Surrogate-model predictions

Crystal & Theory & Work of separation [J m-2] \\
\hline
Ir$_{3}$Si(101) [I4/mcm]/LaZn$_{5}$(0001) [P6/mmm] & estimated r²SCAN+rVV10 & 4.12 \\
La(110) [Fm$\bar{3}$m]/HgIn(11$\bar{2}$0) [R$\bar{3}$m] & estimated r²SCAN+rVV10 & 2.42 \\